Provenance: each value below was estimated by a machine-learned model emulating the named method, and none was calculated or measured. Some random noise has been added.

The ML-estimated r²SCAN data give the segregation energy per atom (most stable interface position minus a position inside the semiconductor) for the Sc interstitial at the boundary between Ge(001) and a film of SrSi (remark: an idealized interface) as -1.36 eV.
Within ML-estimated HSE06, the cluster binding energy (isolated neutral vacancy and dopants minus the neutral cluster) for the In2TeV cluster in diamond cubic silicon (Fd-3m) comes to 6.1 eV.
The ML-estimated r²SCAN+rVV10 work of separation (relaxed, with the impurity staying on whichever surface gives the lower energy) for the Re(0001)-on-Ta-terminated CuAl2-type Ta2B(001) interface carrying 11.0 atoms/nm² of F (remark: this method has passed no lab check, and failed one on pairs that react) is 1.0 J m⁻².
ML-estimated r²SCAN+rVV10 film-substrate work of separation (including relaxation, with the impurity remaining on the surface where it is more stable) for an overlayer of Mg(0001) on rock salt-type LiF(110) with Cl impurities at 1.3e15 cm⁻² at the buried interface (remark: this method failed a lab check: a work of adhesion's change between two substrates): 0.5 J m⁻².
For the interstitial detachment energy (cost of moving the added interstitial far from the cluster, all species neutral) of a vacancy decorated with one S on adjacent substitutional sites in silicon-I after capturing an extra Li atom between lattice sites, ML-estimated HSE06 yields 1.92 eV.
The ML-estimated r²SCAN work of separation (relaxed, with the impurity staying on whichever surface gives the lower energy) for a layer of Pt(111) on a substrate of fluorite-type CeO2(111) with 0.85 ML of F sandwiched between them (remark: not checked against measurements) is 1.38 J m⁻².
Our ML-estimated r²SCAN estimate of the relaxed adhesion energy (work per area to split the interface, minimized over which surface keeps the impurity) for the CuAu(101)-on-HfO2(101) (tetragonal zirconia type) interface carrying Ti at a dose of 1.3e15 cm^-2 (remark: not checked against measurements) is about 2.3 J m⁻².
For the relaxed separation work (lower of the values for leaving the impurity on the film or on the substrate) of Ag(111) on ZrO2-terminated cubic perovskite-type BaZrO3(001) with a sheet density of 1.1e15 C atoms per cm² between them (remark: not checked against measurements), ML-estimated r²SCAN yields about 0.56 J m⁻².
In this work, the work of adhesion (energy per area to part the interface into relaxed surfaces, leaving the impurity where the energy is lower) for rock salt-type TiC(001) covered first with 0.83 ML of Cl and then with RuAl(110) (remark: this method has passed no lab check, and failed one on pairs that react) at the ML-estimated r²SCAN+rVV10 level is about 1.2 J m⁻².
Modelling the oxygen-tantalum pair (O_C–Ta_Si) in 3C-SiC (No. 216) with ML-estimated HSE06, one finds that the pair binding energy (neutral defects, positive if bound) is 0.72 eV.
If ML-estimated r²SCAN is used for one Mo atom in an interstitial position located at the SiGe(001)/Ir2Si boundary (remark: an idealized interface), the resulting segregation energy is about -1.6 eV.
The predicted interfacial work of separation for rock salt-type HfC(110) coated with Al(001), with H impurities at 4.4e14 cm⁻² at the boundary (remark: this method has passed no lab check, and failed one on pairs that react), using ML-estimated r²SCAN+rVV10, is 2.71 J m⁻².
This section concerns a W–Cu defect pair (Wᵢ–Cuᵢ) in AlAs, whose binding energy of the complex (energy cost of separating the pair) for neutral pair from neutral constituents in ML-estimated HSE06 is about 0.6 eV.
If you need the work of separation for the Pt(001)/SiO2(111) (α-cristobalite type) boundary decorated with an amount of Zr equivalent to 1.07 ML (remark: this method failed a lab check: a work of adhesion's change between two substrates), ML-estimated r²SCAN+rVV10 gives 1.9 J m⁻².
In this work, the relaxed separation work (lower of the values for leaving the impurity on the film or on the substrate) for a layer of NiAl(110) on a substrate of Al-terminated 211 MAX-type Ti2AlC(0001) with N at a dose of 1.2e15 cm^-2 sandwiched between them (remark: not checked against measurements) at the ML-estimated r²SCAN level is 1.74 J m⁻².
For La(111) in contact with Al-terminated 312 MAX-type Ti3AlC2(0001) across an interface containing B impurities at 4.7e14 cm⁻² (remark: not checked against measurements), the relaxed separation energy per unit area expected from ML-estimated r²SCAN is 1.9 J m⁻².
The work of adhesion (energy per area to part the interface into relaxed surfaces, leaving the impurity where the energy is lower) for a film of Ni(111) on TiO2(101) (rutile type) with S at 9.3 atoms per nm² at the interface (remark: this method failed a lab check: a work of adhesion's change between two substrates), according to ML-estimated r²SCAN+rVV10, is about 0.4 J m⁻².
